Estimates, from a fitted model

For each compound: ML-estimated atomic volume [Å³]; ML-estimated bulk modulus [GPa]; ML-estimated heat conductivity [W/(cm K)]; ML-estimated formation energy [eV/atom]; ML-estimated polycrystalline shear modulus [gigapascals]
PrSi₅O₈: 13.85, 88, 0.0315, -2.99, 47.3
MgBiBr₃: 30.6, 21.9, 0.0055, -1.17, 10.2
Co₂H₂Mn₂O₇: 9.38, 114, 0.0284, -1.53, 55
ordered Sr₀.₅Ba₀.₅Sb: 38.2, 33.8, 0.0121, -1.11, 18.3
La0.6V2.4Ni2B2N2.9: 10.05, 222, 0.135, -0.84, 113
InPd2: 16.10, 145, 0.386, -0.58, 39.7
NaZr₂CoH₁₁: 8.47, 56, 0.0283, -0.33, 38.9
In₃H₇C₂S: 14.29, 17.3, 0.0224, -0.08, 9.7